# Output of a DFT surrogate for possibly hypothetical materials

We ran ML-HSE06 on GdKO₂ (space group R3̄m, No. 166) and found that its optical permittivity ε_opt is 3.33.